Values estimated by a neural network for possibly hypothetical materials (not simulated directly):

We ran ML-r2SCAN on LaOCu<sub>2</sub>B [P4/mmm] and found that its sunlight absorbed by an opaque piece is 50.6 %.
We ran ML-r2SCAN on Y<sub>4</sub>GePTe<sub>2</sub> [P2/m] and found that its sunlight absorbed by an opaque piece is 63.8 %.
We ran ML-r2SCAN on La3Zn2 [I4/mmm] and found that its sunlight absorbed by an opaque piece is 37.4 %.
When Ta2Nb5Sn [I4/mmm] is calculated with ML-r2SCAN, the sunlight absorbed by an opaque piece is 36.1 %.
We ran ML-r2SCAN on Sn2ZnK [P2/m, no. 10] and found that its sunlight absorbed by an opaque piece is 48.2 %.
When Sc<sub>5</sub>La<sub>5</sub>Si<sub>6</sub> [Amm2] is calculated with ML-r2SCAN, the sunlight absorbed by an opaque piece is 49.9 %.
When Cu<sub>4</sub>Ti<sub>3</sub>Si<sub>6</sub> [I-4c2] is calculated with ML-r2SCAN, the sunlight absorbed by an opaque piece is 43.5 %.
We ran ML-r2SCAN on Al<sub>6</sub>Zn<sub>7</sub> [R-3m] and found that its sunlight absorbed by an opaque piece is 10.8 %.